Neural-network predictions (not calculations):

1. Nb3Pd7Te2 (113) in #115: ML-r2SCAN+rVV10 surface energy 0.9 J/m^2
2. Fe13Ir2 (201) in #136: ML-DFT-PBEsol surface energy 3.0 J/m^2